Estimates, from a fitted model

# ML-estimated bandgap [electron-volts]
yttrium aluminum nitride (Y0.13Al0.87N) 4.87
cesium sodium titanium chloride (Cs2NaTi2Cl8) 2.30
Be3P2 (beryllium phosphide) 1.56
SnNaAsS5 2.18
strontium manganese hydride (SrMnH9) 2.68
europium yttrium sodium selenide (EuYNaSe3) 2.14
Ir2Si3O3 1.69
copper yttrium tantalum oxide (Cu2YTaO6) 2.30
silver thallium gadolinium telluride (Ag0.05Tl0.95GdTe2) 1.00
Cd4Sb2Cl3 1.91
Ba1.4Sr0.6NiO2Br2 2.78
chromium iron aluminum oxide (CrFe0.98Al0.02O3) 1.71
CdBaGeS4 3.31
B0.3Al0.7P [F-43m] 2.22
CsCl0.9Br0.1 7.76
indium copper selenide (In1.7Cu0.35Se2.65) 1.13
Cs2Ge(AsSe3)2 1.67
HfSe5Y2 0.91
manganese yttrium oxide (Mn0.88Y0.12O) 3.15
Sb2Ga4O9 3.30
NiNd2O6P 3.54
W6K6Se2O25 3.62
OsP1.5Ge0.5 0.75
B4Si 1.90